Surrogate-model predictions

When Pm-3m HoMg (100) on top of Pca21 ZrO2 (100) is calculated with ML-estimated r²SCAN+rVV10 (remark: this method failed a lab check: work of separation), the work of separation is 2.8 J/m².
We ran ML-estimated r²SCAN+rVV10 on Fm-3m ThGe(100) on C2/m NbSb2(20-1) and found that its work of separation is 1.4 J/m².
When P63mc GaN (11-20) on top of P4/nmm WO3 (001) is calculated with ML-estimated r²SCAN+rVV10, the work of separation is 0.8 J/m².
When I4/m Ba2CaWO6 (110) on top of Amm2 KNbO3 (100) is calculated with ML-estimated r²SCAN+rVV10, the work of separation is 0.9 J/m².
We ran ML-estimated r²SCAN+rVV10 on Li(110) on HfC(001) (rock salt structure) (remark: this method has passed no lab check, and failed one on pairs that react) and found that its work of separation is 1.7 J/m².
When I-42d SiO2(110) on P-3m1 Ge2As2Te5(0001) is calculated with ML-estimated r²SCAN+rVV10, the work of separation is 0.6 J/m².
We ran ML-estimated r²SCAN+rVV10 on P6/mmm TaB2 (10-11) on top of Pnma SrRuO3 (010) and found that its work of separation is 3 J/m².
When I-42d SiO2 (100) on top of R-3c InBO3 (10-14) is calculated with ML-estimated r²SCAN+rVV10, the work of separation is 2.2 J/m².